A fitted model's guesses for possibly hypothetical materials:

| Formula | Symmetry | System | Functional | Remark | Result |
|---|---|---|---|---|---|
| amorphous titanium silicon lanthanum hafnium oxide (Si/(Ti+Si+La+Hf) = 0.16, La/(Ti+Si+La+Hf) = 0.14, Hf/(Ti+Si+La+Hf) = 0.04) | - | - | ML-r2SCAN with HSE06's shift | a learned potential made the glass; this method failed a lab check | predicted optical band gap (Tauc) 4.2 eV |
| Zn0.125Cd0.5Mg0.375S0.4375Se0.5625/In0.9375Al0.0625As0.6875P0.3125 heterostructure, pseudomorphic on InP(001) | - | - | ML-HSE06 + spin-orbit coupling | this method failed a lab check | valence band offset of Zn0.125Cd0.5Mg0.375S0.4375Se0.5625 with respect to In0.9375Al0.0625As0.6875P0.3125 -1.3 eV |
| Pb(111) bonded to TiO2-terminated cubic perovskite-type SrTiO3(001) | - | - | ML-r2SCAN+rVV10 | this method failed a lab check | interface separation energy 0.6 J/m^2 |
| Bi4Ti2O11 | P-1, #2 | - | ML-r2SCAN | - | ε_inf 6.4 |
| Te3MoO12 | I4/mmm | - | ML-r2SCAN+D4 | - | B0 130 GPa |
| film of cubic GeTe(100) on tetragonal Mg2NF(001), fit 2 | - | - | ML-r2SCAN+rVV10 | this method failed a lab check | work of separation per unit area 0.7 J/m^2 |
| Cu3AgAs4N8F24 | P-1, #2 | - | ML-HSE06 | - | ε_inf 2.2 |
| SbAsSe3(11-20) surface | R3m, #160 | - | an ML model of the study of adsorption in HSE06 (starting from r2SCAN+rVV10's structures) | - | E_ads of COOH (HSE06) 0.2 eV |
| Nd3ScAg4As8(001) surface | P4_2/n, #86 | - | ML-r2SCAN+rVV10 | - | work function 4.8 eV |
| Ti3Te7 | Pmmn | - | ML-r2SCAN | - | E_f -0.7 eV atom⁻¹ |
| Cs2LaSmS4(100) surface | Pmma, #51 | from the bulk band edges | ML-r2SCAN+rVV10 | 4f levels left out | ionization potential 4.2 eV |
| C15H11NO2S | P-1, #2 | - | ML-HSE06 | - | predicted electronic band gap 3.4 eV |
| Cd2SnSiP4 | I-4, #82 | - | ML-r2SCAN and r2SCAN+rVV10 | - | ε_inf 10 |
| AlSb0.1875As0.8125/CdSe0.5625S0.4375 heterostructure, pseudomorphic on Zn0.8125Mg0.1875Se(001) | - | - | ML-HSE06 + spin-orbit coupling | this method failed a lab check | valence band offset of AlAs0.8125Sb0.1875 with respect to CdS0.4375Se0.5625 0.9 eV |
| Sr6CaZr(BO3)6 | R-3, #148 | Al(O) defect | ML-HSE06 | further charges may be stable | donor level (1+/0) above Ev 4.1 eV |
| Sr2Si | Pnma, #62 | N(Si) defect | ML-HSE06 | further charges may be stable | donor level (1+/0) above Ev 0.6 eV |